Mg₄CuO₅ in I4̄ was studied in ML-r2SCAN+U, where its formation energy per atom equals -2.47 eV atom⁻¹.

Within ML-HSE06, BiSn4PS4 in R3m is found to have a predicted E_gap of 0.11 eV.